* Au2InY2Br7 in C2/m: ML-DFT-HSE06 predicted bandgap 2.36 eV
* Cr2GdNaO8 in I-4m2: ML-DFT-HSE06 predicted bandgap 3.55 eV
* Ra4Al2O7 in P-1: ML-DFT-HSE06 predicted bandgap 4.50 eV
* Be3B8O6N6 in P2_1: ML-DFT-HSE06 predicted bandgap 6.24 eV
* Sn2Cu3O5 in P4/nmm: ML-DD-r²SCANH with spin-orbit coupling predicted bandgap 1.15 eV
* Ga3V8AlGdLa3O32 in Fdd2: ML-DFT-HSE06 predicted bandgap 4.55 eV
* PuTl2FrBr6 in R3: ML-DFT-HSE06 predicted bandgap 3.48 eV
* Nb2O2IBr in Imm2: ML-DFT-HSE06 predicted bandgap 1.23 eV
* ZrPbLi2F8 in I-4: ML-DFT-HSE06 predicted bandgap 6.79 eV
* BaSi9Pb3C14N2 in P2_1: ML-HSE06+D3 predicted bandgap 1.63 eV
* CaO2Br in C2/m: ML-DFT-HSE06 predicted bandgap 1.66 eV
* Li5H4F in R-3m: ML-DFT-HSE06 predicted bandgap 4.73 eV
* HfSrBr6 in P3_121: ML-DFT-HSE06 predicted bandgap 4.31 eV
* Pd26Ga5Al5 in Cmcm: ML-DFT-HSE06 predicted bandgap 0.00 eV
* KCuGa2S4 in Pmn21: ML-DFT-HSE06 predicted bandgap 2.44 eV
* Ra4As2O in I4/mmm: ML-GW (G₀W₀@r²SCAN) predicted bandgap 1.40 eV